Approximate values from a learned model for known or invented materials.

Crystal  Space group  System  Theory  Work function [eV]
SrAs2(100) surface  P21/m, no. 11  -  ML-r2SCAN+rVV10  2.81
Sc15CrBWC6  P3m1  (11-20) surface  ML-r2SCAN meta-GGA  2.99